barium tetragermanate (space group P321), bismuth substituting for germanium | an ML model of the study of a defect (r2SCAN, against HSE06's band edges, with one trapped carrier's self-interaction removed) (remark: further charges may be stable) | ΔE_f of the defect at midgap under optimal growth conditions for its formation: 1.59 eV
2L-Ca₃Cu₂O₄Br₂ | ML-r2SCAN+rVV10 (remark: this method failed a lab check) | ideal work of separation: 0.301 J m⁻²
BaMg2In4Ga (space group R-3m) | ML-DFT-r2SCAN | ΔE_f: -0.23 eV/atom
CaSn₂P₂ (space group P4̄) | ML-r2SCAN+rVV10 and HSE06 | low-frequency dielectric constant: 18.7